Estimates, from a fitted model

# ML-estimated band gap [eV]; ML-estimated bulk modulus [GPa]; ML-estimated ΔH_f [eV/atom]
EuGa2Sb2Se7 | 1.51 31.3 -0.78
RbV3(TeS6)2 | 1.36 21.3 -0.62
SrMn2Sb1.4As0.6 | 0.71 42.5 -0.64
Ca2MnP2 | 1.34 55 -1.13
KAg4.5Cu0.5S3 | 1.26 42.1 -0.38
Cs0.9Rb0.1GaS3 | 2.88 18.2 -1.03
Er2S0.95I0.05O2 | 4.54 126 -3.65
C2/m P2AsSe2 | 1.69 19.2 -0.11
BaMg2P0.8V1.2O8 | 3.46 79 -2.96
Cd0.86Ga0.14O | 2.51 145 -1.44
Cs0.99K0.01CeCuS3 | 1.61 33.7 -1.63
NaTe0.15Sb0.85 | 0.91 21.3 -0.49
Cu6Ge6O24Li12 | 3.13 86 -1.90
RbCl0.5I0.5 | 6.56 13.7 -1.97
Sr2Ca2Nb4V6O29 | 2.45 75 -2.81
CuH3NO5 | 3.40 21.7 -0.64
Ca1.6Sr2.4ErB3O10 | 6.05 98 -3.28
Na0.5Rb0.5AsC | 2.42 17.7 0.12
Sc3Zn2AlS8 | 2.38 87 -1.70
Zn0.4Sr0.6O | 4.07 105 -2.55
Ho2Se3 | 2.01 60 -2.10
Ca2O7TeW | 3.91 63 -2.49
Na2SrSiS4 | 4.33 36.0 -1.56
HgAlTe2 | 1.44 33.3 -0.42